C20H13BrO5 (space group P-1) by ML-DD-r2SCANH with spin-orbit coupling -> estimated Eg 4.35 eV
Fe2Cu2SiRh (space group P-6m2) by ML-DFT-HSE06 -> estimated Eg 0.00 eV
RhFeSr3O6 (space group R-3c) by ML-DFT-HSE06 -> estimated Eg 2.90 eV
BaAl4O7 (space group P-42m) by ML-HSEsol -> estimated Eg 5.86 eV
InAg3Li2O4 (space group Pnnm) by ML-DFT-HSE06 -> estimated Eg 2.01 eV
Hf2LuO5I (space group P2_1) by ML-DFT-HSE06 -> estimated Eg 4.15 eV
Cu3NiO6H6Br2 (space group R-3m) by ML-DFT-HSE06 -> estimated Eg 3.40 eV
Cd4Mg2AcLiTe8 (space group P-3m1) by ML-HSEsol -> estimated Eg 1.92 eV
ZrAg2F6 (space group Immm) by ML-DFT-HSE06 -> estimated Eg 4.35 eV
Zr8N7 (space group Fm-3m) by ML-DFT-HSE06 -> estimated Eg 0.00 eV
C4H5O3F3 (space group C2) by ML-DFT-HSE06 -> estimated Eg 7.38 eV
Sc6TmB3O15 (space group P-1) by ML-DFT-HSE06 (remark: 4f levels left out) -> estimated Eg 5.99 eV
NaAg3HfSe4 (space group P-43m) by ML-DFT-HSE06 -> estimated Eg 2.21 eV
C15H11NO (space group P-3) by ML-DFT-HSE06 -> estimated Eg 3.40 eV
TiYLaO5 (space group Pnma) by ML-DFT-HSE06 -> estimated Eg 5.01 eV
RuCdRbCl6 (space group C2) by ML-DFT-HSE06 -> estimated Eg 2.06 eV
GeS (space group Pnma) by ML-HSE06+D3 -> estimated Eg 1.62 eV
SnNiGaAl4 (space group R3m) by ML-DFT-HSE06 -> estimated Eg 0.00 eV
YCaSbO (space group P4/nmm) by ML-DFT-HSE06 -> estimated Eg 0.25 eV
Cs2HgNiC6N6 (space group Fm-3m) by ML-DFT-HSE06 -> estimated Eg 5.56 eV
TaHf2O2N3 (space group Cmcm) by ML-DFT-HSE06 -> estimated Eg 3.36 eV
CrSc16Ge15O56 (space group R-3m) by ML-DFT-HSE06 -> estimated Eg 2.91 eV
Bi7Ag3Te12 (space group C2/m) by ML-DFT-HSE06 -> estimated Eg 0.54 eV
Sc3S4 (space group Pm-3m) by ML-DFT-HSE06 -> estimated Eg 0.00 eV
TlGdPo2 (space group R-3m) by ML-DFT-HSE06 -> estimated Eg 0.87 eV
Co3CuO4 (space group R-3m) by ML-DFT-HSE06 -> estimated Eg 2.43 eV
Cd2Ca3K2As5Se3 (space group Pnma) by ML-DFT-HSE06 -> estimated Eg 0.00 eV
Pt6Cu8Gd3O14 (space group Cmcm) by ML-DFT-HSE06 -> estimated Eg 0.00 eV
ZrNaAsO4 (space group Cmcm) by ML-DFT-HSE06 -> estimated Eg 3.79 eV
PmTlTe3 (space group R-3) by ML-DFT-HSE06 (remark: 4f levels left out) -> estimated Eg 0.84 eV
C14H14ClN3O (space group P-1) by ML-DFT-HSE06 -> estimated Eg 3.66 eV
Sr3Na3Sb2P (space group P-62m) by ML-DFT-HSE06 -> estimated Eg 1.65 eV